crystal; theory; Schottky barrier Φ_n [eV]
V(110) on Y2Si2O7(111) (thortveitite structure); ML-r²SCAN+rVV10 with HSE06 band edges; 1.8
CuZn(110) on a Bi2O3(010) substrate; ML-r²SCAN+rVV10 with HSE06 band edges; 1.3
Mg(0001) on a corundum-structured Al2O3(01−12) substrate; ML-r²SCAN+rVV10 with HSE06 band edges; 3.2
CuAu(101) on Ga2O3(01−12) (corundum structure); ML-r²SCAN+rVV10 with HSE06 band edges; 1.5
Ta(110) on a La2O3(0001) substrate; ML-r²SCAN+rVV10 with HSE06 band edges; 1.1
Cd(0001) on a LiF(001) substrate; ML-r²SCAN+rVV10 with HSE06 band edges; 5.9
Cu(001) on a SnO2-terminated BaSnO3(001) substrate; ML-r²SCAN+rVV10 with HSE06 band edges; 0.0
Ta(110) on an YF3(010) substrate; ML-r²SCAN+rVV10 with HSE06 band edges; 3.4
Hf(0001) on a WO3(010) substrate; ML-r²SCAN+rVV10 with HSE06 band edges; -0.1
CuPd(110) on a Li3PO4(110) substrate; ML-r²SCAN+rVV10 with HSE06 band edges; 5.0
Rh(111) on an AlN(10−10) substrate; ML-r²SCAN+rVV10 with HSE06 band edges; 3.4
V(110) on an YOF(0001) substrate; ML-r²SCAN+rVV10 with HSE06 band edges; 2.2
NiAl(110) on an Y2SiO5(001) substrate; ML-r²SCAN+rVV10 with HSE06 band edges; 3.0
Tl(0001) on a ZnGa2O4(001) substrate; ML-r²SCAN+rVV10 with HSE06 band edges; 0.7
Hf(0001) on a Mg-terminated KMgF3(001) substrate; ML-r²SCAN+rVV10 with HSE06 band edges; 3.3
Cr(110) on LiF(001) (rock salt structure); ML-r²SCAN+rVV10 with HSE06 band edges; 5.6
Ag(111) on a corundum-structured Ga2O3(11−20) substrate; ML-r²SCAN+rVV10 with HSE06 band edges; 0.6
CuZn(110) on a SnO(001) substrate; ML-r²SCAN+rVV10 with HSE06 band edges; -0.3
Pt(111) on a LaPO4(001) substrate; ML-r²SCAN+rVV10 with HSE06 band edges; 4.2
Cu(111) on an Y2SiO5(001) substrate; ML-r²SCAN+rVV10 with HSE06 band edges; 3.4
Sn(100) on an Y2SiO5(001) substrate; ML-r²SCAN+rVV10 with HSE06 band edges; 3.2
Fe(110) on a Si2N2O(010) substrate; ML-r²SCAN+rVV10 with HSE06 band edges; 3.9
Ni(001) on a ZnTiO3(10−14) substrate; ML-r²SCAN+rVV10 with HSE06 band edges; 1.5
Sn(100) on a HfGeO4(112) substrate; ML-r²SCAN+rVV10 with HSE06 band edges; 2.9
Pt(111) on a BeO(10−10) substrate; ML-r²SCAN+rVV10 with HSE06 band edges; 6.2
NiAl(110) on ZnWO4(010) (wolframite structure); ML-r²SCAN+rVV10 with HSE06 band edges; 0.4
Pd(111) on SiC(110) (zinc blende structure); ML-r²SCAN+rVV10 with HSE06 band edges; 0.9
Mo(110) on a BaO-terminated BaZrO3(001) substrate; ML-r²SCAN+rVV10 with HSE06 band edges; 1.0
Sn(100) on a CaZrO3(001) substrate; ML-r²SCAN+rVV10 with HSE06 band edges; 1.7
Sn(100) on LiYF4(112) (scheelite structure); ML-r²SCAN+rVV10 with HSE06 band edges; 4.0
Fe(110) on a LaInO3(010) substrate; ML-r²SCAN+rVV10 with HSE06 band edges; 1.4
Ba(110) on a bixbyite-structured In2O3(110) substrate; ML-r²SCAN+rVV10 with HSE06 band edges; -0.7